{"formula": "YPd4P2", "sg": "P42/mnm", "xc": "ML-r2SCAN", "plasma energy [eV]": 3.5}
{"formula": "I4mm BaSrTi2O6(110) [perovskite (100)] on Cm InGa3N4(010) [wurtzite (11-20)]", "xc": "ML-r2SCAN+rVV10 with HSE06 band edges", "hole barrier from BaSrTi2O6 into InGa3N4 [eV]": -1.3}
{"formula": "Ga4TeSe3", "sg": "P6_3mc, hexagonal", "xc": "ML-r2SCAN and r2SCAN+rVV10", "optical dielectric constant": 7.4}
{"formula": "BAs(110) contacted by Nb3Ga", "xc": "ML-r2SCAN", "interface energy E_int [J/m^2]": 0.8}
{"formula": "BeAlVO4", "sg": "R3, rhombohedral", "case": "300 K", "xc": "ML-r2SCAN", "isotopically pure lattice thermal conductivity [W/mK]": 25}
{"formula": "C10H26IKN2O6", "sg": "P-1, triclinic", "xc": "ML-GW (G₀W₀@r2SCAN)", "predicted energy band gap [eV]": 7.7}
{"formula": "Nb4VB8Mo7S4", "sg": "P6_3/mmc, hexagonal", "case": "(0001) face", "xc": "ML-RPBE", "DFT (RPBE) adsorption energy for C* [eV]": 2.7}
{"formula": "Ca3CoN3", "sg": "P6_3/m, hexagonal", "case": "300 K", "xc": "ML-r2SCAN", "isotopically pure lattice thermal conductivity [W/mK]": 8}